Surrogate-model predictions

- InP in F-43m, Sr migration by the vacancy mechanism, zinc-blende, on In's site, paired with a vacancy of In, charge -4: ML-estimated r²SCAN migration barrier 2.09 eV
- AlAs (aluminum arsenide), migration of the F_As–V_As pair, singly negative: ML-estimated HSE migration barrier 2.71 eV
- HfO2 in Pca21, Mg migration by the interstitial mechanism, polar orthorhombic, charge 0: ML-predicted HSE migration barrier 1.81 eV
- Si, Re_i migration, doubly positive: estimated r²SCAN migration barrier 1.42 eV
- LaAlO3 in R-3c, Sb migration by the interstitial mechanism, rhombohedral, charge -1: estimated r²SCAN migration barrier 0.87 eV
- GaAs in F-43m, Sc migration by the interstitial mechanism, zinc-blende, charge +3: surrogate HSE migration barrier 1.45 eV
- SiC in P63mc, No. 186, Ti_i migration, 4H, singly positive: estimated HSE migration barrier 2.97 eV
- ZnO (zinc oxide), migration of the Ti_Zn–V_Zn pair, net charge 0: surrogate r²SCAN migration barrier 1.47 eV
- BAs in F-43m, No. 216, Sb_i migration, zinc-blende, triply positive: surrogate r²SCAN migration barrier 2.69 eV
- ZrO2 in P21/c, Sn migration by the interstitial mechanism, monoclinic, charge +2: ML-estimated HSE migration barrier 2.34 eV
- GaP (gallium phosphide), Sb_i migration, net charge 0: ML-r²SCAN migration barrier 0.79 eV
- ZrSiO4 in I41/amd, No. 141, migration of the C_O–V_O pair, zircon-type, net charge 0: estimated r²SCAN migration barrier 2.22 eV
- YOF in R-3m, No. 166, Bi_i migration, rhombohedral, triply positive: ML-estimated r²SCAN migration barrier 2.21 eV
- C in Fd-3m, La migration by the interstitial mechanism, diamond-cubic, charge +1: estimated r²SCAN migration barrier 3.43 eV
- CdTe in F-43m, Ge migration by the interstitial mechanism, zinc-blende, charge +2: ML-estimated r²SCAN migration barrier 0.72 eV
- Ga2O3 in C2/m, Re migration by the interstitial mechanism, β-phase, charge +5: ML-HSE migration barrier 1.67 eV
- NiSi (nickel silicide) in Pnma, No. 62, migration of the Cd_Ni–V_Ni pair, orthorhombic: ML-predicted r²SCAN migration barrier 2.49 eV
- ZnTe (zinc telluride), Si_i migration, singly positive: surrogate HSE migration barrier 0.78 eV
- MgO (magnesium oxide), Be_i migration, net charge 0: estimated r²SCAN migration barrier 1.61 eV
- ordered In0.5Ga0.5As in P-4m2, No. 115, Pt_i migration, ordered zinc-blende, net charge 0: estimated r²SCAN migration barrier 0.4 eV
- GaN (gallium nitride), W_i migration, net charge +6: estimated r²SCAN migration barrier 2.12 eV
- GeO2 in P3121, No. 152, migration of the Br_O–V_O pair, α-quartz, triply positive: surrogate r²SCAN migration barrier 2.71 eV
- BN in P63/mmc, No. 194, Pd_i migration, hexagonal, singly positive: ML-estimated HSE migration barrier 0.25 eV
- Ni, migration of the K_Ni–V_Ni pair: estimated r²SCAN migration barrier 1.65 eV
- Cu2O (copper oxide) in Pn-3m, No. 224, Ru_i migration, cuprite, net charge 0: estimated r²SCAN migration barrier 1.08 eV
- TaN in P-6m2, Ge migration by the vacancy mechanism, WC-type, on N's site, paired with a vacancy of N: ML-predicted r²SCAN migration barrier 5.07 eV
- CaF2 (calcium fluoride) in Fm-3m, No. 225, migration of the Ge_Ca–V_Ca pair, fluorite-type, net charge 0: ML-estimated HSE migration barrier 2 eV
- SnO2 (tin oxide) in P42/mnm, No. 136, Cr_i migration, rutile, net charge +4: estimated r²SCAN migration barrier 1.28 eV
- Ta in Im-3m, No. 229, migration of the S_Ta–V_Ta pair, bcc: ML-r²SCAN migration barrier 1.18 eV
- ZnS (zinc sulfide) in F-43m, No. 216, Ga_i migration, zinc-blende, triply positive: ML-r²SCAN migration barrier 1.32 eV
- Al2O3 (aluminum oxide) in C2/m, No. 12, Cr_i migration, θ-phase, singly positive: surrogate HSE migration barrier 0.42 eV
- WSe2 (tungsten selenide) in P63/mmc, No. 194, Sb_i migration, bulk 2H, singly negative: ML-estimated r²SCAN migration barrier 1.12 eV